Estimates for ideal, clean interfaces

Sn(100) on SiC(10−10) (4H structure)
functional: estimated r2SCAN+rVV10
remark: this method failed its lab check
interface separation energy: 2.2 J/m^2

Li2S(111) (Fm-3m)/AlP(111)B (F-43m) stack
functional: estimated r2SCAN+rVV10
work of separation per unit area: 0.4 J/m^2

TiAl(110) (P4/mmm)/NaInSe2(11-20) (R-3m) stack
functional: estimated r2SCAN+rVV10
remark: this method failed a lab check: work of separation
work of separation per unit area: 1.7 J/m^2

Ni(001) on YTaO4(010)
functional: estimated r2SCAN+rVV10
remark: this method failed a lab check: a work of adhesion's change between two substrates
interface separation energy: 1.1 J/m^2

Fm-3m PbTe(100) on R-3 MgPSe3(0001)
functional: estimated r2SCAN+rVV10
work of separation per unit area: 0.3 J/m^2

Ho(0001) (P63/mmc)/MgI2(0001) (P-3m1) stack
functional: estimated r2SCAN+rVV10
remark: this method failed a lab check: work of separation
work of separation per unit area: 0.4 J/m^2

Th(110) (Fm-3m)/Tc(0001) (P63/mmc) stack
functional: estimated r2SCAN+rVV10
work of separation per unit area: 3.7 J/m^2

Ce(111) on Al-terminated LiAlO2(101)
functional: estimated r2SCAN+rVV10
remark: this method failed a lab check: a work of adhesion's change between two substrates
interface separation energy: 2.1 J/m^2

MoTe2(001) (P21/m)/NdZn(100) (Pm-3m) stack
functional: estimated r2SCAN+rVV10
work of separation per unit area: 1.6 J/m^2

P4/nmm LaOF(001) on I4/mmm Ba2ZnN2(001)
functional: estimated r2SCAN+rVV10
work of separation per unit area: 1 J/m^2

Cu(111) (Fm-3m)/Pd3S(111) (Cmcm) stack
functional: estimated r2SCAN+rVV10
work of separation per unit area: 3.1 J/m^2

V(110) on NaTaO3(010) (orthorhombic perovskite structure)
functional: estimated r2SCAN+rVV10
remark: this method failed a lab check: a work of adhesion's change between two substrates
interface separation energy: 1.2 J/m^2

CrSb(10-10) (P63/mmc)/Ru(10-10) (P63/mmc) stack
functional: estimated r2SCAN+rVV10
work of separation per unit area: 3.7 J/m^2

Zr(0001) (P63/mmc)/CaSe(100) (Fm-3m) stack
functional: estimated r2SCAN+rVV10
remark: this method failed a lab check: work of separation
work of separation per unit area: 1.1 J/m^2

V3B2(100) (P4/mbm)/VTc(110) (Pm-3m) stack
functional: estimated r2SCAN+rVV10
work of separation per unit area: 5.6 J/m^2

Pm-3m FeNi3(111) on Pmmn Cu3Al(001)
functional: estimated r2SCAN+rVV10
work of separation per unit area: 4 J/m^2

IrSi(011) (Pnma)/Te2O5(001) (P21) stack
functional: estimated r2SCAN+rVV10
remark: this method failed a lab check: work of separation
work of separation per unit area: 1.5 J/m^2

DyH2(111) (Fm-3m)/LaP(100) (Fm-3m) stack
functional: estimated r2SCAN+rVV10
remark: this method failed a lab check: work of separation
work of separation per unit area: 1.2 J/m^2

ZrGe2(010) (Cmcm)/TiGa3(112) (I4/mmm) stack
functional: estimated r2SCAN+rVV10
work of separation per unit area: 3 J/m^2

Ti(0001) on corundum-structured Al2O3(0001)
functional: estimated r2SCAN+rVV10
remark: this method failed a lab check: a work of adhesion's change between two substrates
interface separation energy: 2.1 J/m^2

TiIr3(100) (Pm-3m)/Zr3Si(100) (P42/n) stack
functional: estimated r2SCAN+rVV10
work of separation per unit area: 5.4 J/m^2

Pt6Si5(001) (P21/m)/CaTi2O4(010) (Cmcm) stack
functional: estimated r2SCAN+rVV10
work of separation per unit area: 2.3 J/m^2

P-3m1 Nd2O3(0001) on P-3m1 Cs2PtC2(10-10)
functional: estimated r2SCAN+rVV10
work of separation per unit area: 0.2 J/m^2

HfN(100) (Fm-3m)/AuZn(100) (Pm-3m) stack
functional: estimated r2SCAN+rVV10
work of separation per unit area: 2.4 J/m^2